Machine-learning estimates, not calculations

the cubic TaC(100)/monoclinic LaVO4(001) interface was studied in estimated r2SCAN+rVV10 (remark: this method failed a lab check: work of separation), where its work of separation W_sep equals 1.48 J/m². Within estimated r2SCAN+rVV10, the cubic TiRu(100)/cubic NaF(100) interface (remark: this method failed a lab check: work of separation) is found to have a work of separation W_sep of 1.33 J/m². the trigonal SrMg2Sb2(0001)/cubic C(111) interface was studied in estimated r2SCAN+rVV10, where its work of separation W_sep equals 2.13 J/m². the hexagonal InN(11-20)/tetragonal InGaSb2(112) [zincblende (110)] interface was studied in estimated r2SCAN+rVV10, where its work of separation W_sep equals 1.3 J/m². Within estimated r2SCAN+rVV10, the cubic MgAu(110)/TiO2(112) (I4_1/amd) interface (remark: this method failed a lab check: work of separation) is found to have a work of separation W_sep of 0.94 J/m². Within estimated r2SCAN+rVV10, the hexagonal Zr(0001)/orthorhombic LaFeO3(100) interface (remark: this method failed a lab check: work of separation) is found to have a work of separation W_sep of 3.27 J/m². Within estimated r2SCAN+rVV10, the tetragonal CoSn2(100)/CsCl-type PrCd(111) interface is found to have a work of separation W_sep of 2.34 J/m². the cubic Mg2Ge(110)/cubic C(111) interface was studied in estimated r2SCAN+rVV10, where its work of separation W_sep equals 3.01 J/m². Within estimated r2SCAN+rVV10, P-6m2 ZrTe(11-20) on Pm-3m Ba3SnO(111) is found to have a work of separation W_sep of 1.74 J/m². Fm-3m Yb(110) on Fm-3m TaC(100) was studied in estimated r2SCAN+rVV10, where its work of separation W_sep equals 1.77 J/m². the orthorhombic Pd3Te2(010)/monoclinic ZrS3(001) interface was studied in estimated r2SCAN+rVV10 (remark: this method failed a lab check: work of separation), where its work of separation W_sep equals 0.61 J/m². Within estimated r2SCAN+rVV10, the orthorhombic Rb2Se3(010)/cubic ZnS(110) interface is found to have a work of separation W_sep of 0.29 J/m². the pyrochlore Ca2Ta2O7(100)/tetragonal ZrO2(001) interface was studied in estimated r2SCAN+rVV10, where its work of separation W_sep equals 1.57 J/m². Within estimated r2SCAN+rVV10, the hexagonal Ti(0001)/orthorhombic BiVO4(001) interface (remark: this method failed a lab check: work of separation) is found to have a work of separation W_sep of 4.24 J/m². Within estimated r2SCAN+rVV10, the Na(110)/Sc2Si2O7(110) interface (remark: this method failed a lab check: a work of adhesion's change between two substrates) is found to have a work of separation W_sep of 0.53 J/m². Within estimated r2SCAN+rVV10, the hexagonal Re(10-10)/rhombohedral La4Ti3O12(01-12) interface (remark: this method failed a lab check: work of separation) is found to have a work of separation W_sep of 1.7 J/m².